Surrogate-model predictions

NiAs(10-10)/Te2SO7(010) junction by ML-r²SCAN+rVV10 (remark: this method failed a lab check: work of separation) -> work per unit area to separate the interface into two free surfaces 0.11 J m⁻²
Zr2Ni(110)/SnTe(111) junction by ML-r²SCAN+rVV10 (remark: this method failed a lab check: work of separation) -> work per unit area to separate the interface into two free surfaces 2.55 J m⁻²
OsAl2(101)/SiC(110) (F-43m) junction by ML-r²SCAN+rVV10 -> work per unit area to separate the interface into two free surfaces 4.19 J m⁻²
Hf3Si2(110)/Sr3GeO(100) junction by ML-r²SCAN+rVV10 (remark: this method failed a lab check: work of separation) -> work per unit area to separate the interface into two free surfaces 1.77 J m⁻²
R-3m RbLaS2(0001) on P4mm PbTiO3(100) by ML-r²SCAN+rVV10 -> work per unit area to separate the interface into two free surfaces 0.37 J m⁻²
V3B4(110)/NbIr(110) junction by ML-r²SCAN+rVV10 -> work per unit area to separate the interface into two free surfaces 4.99 J m⁻²
Os(10-10)/TbMg(100) junction by ML-r²SCAN+rVV10 -> work per unit area to separate the interface into two free surfaces 3.99 J m⁻²
TiB2(0001)/ThSiO4(110) junction by ML-r²SCAN+rVV10 (remark: this method failed a lab check: work of separation) -> work per unit area to separate the interface into two free surfaces 2.36 J m⁻²
Ru(0001)/LiZnP(110) junction by ML-r²SCAN+rVV10 (remark: this method failed a lab check: work of separation) -> work per unit area to separate the interface into two free surfaces 2.64 J m⁻²
hexagonal NbN(10-11)/Mo2C(111) junction by ML-r²SCAN+rVV10 -> work per unit area to separate the interface into two free surfaces 4.3 J m⁻²
cubic TaN(100)/Cs2S3(010) junction by ML-r²SCAN+rVV10 (remark: this method failed a lab check: work of separation) -> work per unit area to separate the interface into two free surfaces 0.64 J m⁻²
Ag(110)/CaZnF4(101) junction by ML-r²SCAN+rVV10 (remark: this method failed a lab check: work of separation) -> work per unit area to separate the interface into two free surfaces 0.68 J m⁻²
Hf2Si(211)/TlBiS2(0001) junction by ML-r²SCAN+rVV10 (remark: this method failed a lab check: work of separation) -> work per unit area to separate the interface into two free surfaces 0.72 J m⁻²
YSi(010)/TiAl3(001) junction by ML-r²SCAN+rVV10 -> work per unit area to separate the interface into two free surfaces 2.05 J m⁻²
Ru(10-10)/ZnCr2O4(100) junction by ML-r²SCAN+rVV10 (remark: this method failed a lab check: work of separation) -> work per unit area to separate the interface into two free surfaces 2.38 J m⁻²
RbO(011)/SrMg2Bi2(0001) junction by ML-r²SCAN+rVV10 -> work per unit area to separate the interface into two free surfaces 0.46 J m⁻²
Pnma PtSi(011) on I4/mmm MoSi2(101) by ML-r²SCAN+rVV10 -> work per unit area to separate the interface into two free surfaces 2.66 J m⁻²
P63/mmc Sr(10-11) on P4/mbm V3B2(100) by ML-r²SCAN+rVV10 -> work per unit area to separate the interface into two free surfaces 2.04 J m⁻²
NiB(110)/Bi2Ru2O7(100) junction by ML-r²SCAN+rVV10 -> work per unit area to separate the interface into two free surfaces 1.78 J m⁻²
CeO2(111) covered by Ta(110) by ML-r²SCAN+rVV10 (remark: this method failed a lab check: a work of adhesion's change between two substrates) -> reversible work per unit area to separate the interface into two free surfaces 3.17 J m⁻²
F-43m AlSb(111)B on Pnma BaI2(001) by ML-r²SCAN+rVV10 -> work per unit area to separate the interface into two free surfaces 0.36 J m⁻²
AgAlSe2(101)/AgCoO2(10-10) junction by ML-r²SCAN+rVV10 -> work per unit area to separate the interface into two free surfaces 1.18 J m⁻²
Cmcm Nb2B3(111) on Cmcm BaPd(010) by ML-r²SCAN+rVV10 -> work per unit area to separate the interface into two free surfaces 1.76 J m⁻²
Pm-3m LiTl(110) on P63/mmc Zr(10-11) by ML-r²SCAN+rVV10 -> work per unit area to separate the interface into two free surfaces 2.08 J m⁻²
Fd-3m LaRu2(111) on F-43m CdTe(111)B by ML-r²SCAN+rVV10 (remark: this method failed a lab check: work of separation) -> work per unit area to separate the interface into two free surfaces 2 J m⁻²
ZrSiSe(001)/Ca2Al2O5(110) junction by ML-r²SCAN+rVV10 (remark: this method failed a lab check: work of separation) -> work per unit area to separate the interface into two free surfaces 0.6 J m⁻²
CuTe(001)/Y2SiO5(10-1) junction by ML-r²SCAN+rVV10 (remark: this method failed a lab check: work of separation) -> work per unit area to separate the interface into two free surfaces 0.28 J m⁻²
Rb2O(110)/Sr4As2O(001) junction by ML-r²SCAN+rVV10 -> work per unit area to separate the interface into two free surfaces 0.7 J m⁻²
Cmcm VB(010) on I4/mcm Ta2Si(101) by ML-r²SCAN+rVV10 -> work per unit area to separate the interface into two free surfaces 5.25 J m⁻²
ScS(100)/Ti3AlN(100) junction by ML-r²SCAN+rVV10 -> work per unit area to separate the interface into two free surfaces 1.5 J m⁻²
HfS3(001)/BeTe(110) junction by ML-r²SCAN+rVV10 -> work per unit area to separate the interface into two free surfaces 0.21 J m⁻²
hexagonal Co(10-10)/ScSe(100) junction by ML-r²SCAN+rVV10 -> work per unit area to separate the interface into two free surfaces 2.6 J m⁻²